Task: estimate the ML-r²SCAN+rVV10 result for CaZrNi2As2 (space group P-3m1).
Answer: Young's modulus 145 GPa

Q: What does ML-DFT (r2SCAN) give for CaLiSb (space group No. 62) (temp. 300 K)?
A: The frequency below which heat is carried (90%) is 108 cm-1.

Task: estimate the ML-hybrid DFT (HSE06) result for GeO<sub>7</sub>V<sub>2</sub> (space group No. 205).
Answer: predicted least direct gap 4.14 eV

Q: What does ML-HSE06 + spin-orbit coupling give for the interface of GaAs with In<sub>x</sub>Al<sub>1−x</sub>As (x = 0.1875) on a (001) InP substrate?
A: The predicted second layer's gap is 1.75 eV.

Task: estimate the ML-DFT (r2SCAN) result for FeRh<sub>2</sub>Zn<sub>3</sub> (space group No. 123).
Answer: bulk over shear modulus 2.37

Task: estimate the ML-DFT (r2SCAN) result for CdF<sub>6</sub>Pd (space group No. 148).
Answer: strongest infrared line's intensity 926 km/mol

Task: estimate the ML-DFT (r2SCAN) result for Nb<sub>6</sub>RhV (space group No. 139).
Answer: reflectance (633 nm) 67.3 %

Task: estimate the ML-DFT (r2SCAN) result for Al<sub>3</sub>PdY<sub>2</sub> (space group No. 166).
Answer: Debye temperature 413 K

Task: estimate the ML-r²SCAN+rVV10 result for AgInSTe (space group No. 9).
Answer: hole density of states mass 0.69 m_e

Q: What does ML-r²SCAN+rVV10 and r²SCAN give for ordered In<sub>0.75</sub>Al<sub>0.25</sub>P (space group No. 121)?
A: The largest longitudinal e is 0.03 C/m².

Task: estimate the ML-DFT (r2SCAN) result for AsInPt<sub>6</sub> (space group No. 123).
Answer: interband ε2 (3 eV) 21.1

Q: What does ML-r²SCAN shifted to the HSE06 gap give for Bi<sub>2</sub>CaO<sub>9</sub>Sr<sub>3</sub> (space group No. 164)?
A: The birefringence at long wavelengths is 0.0195.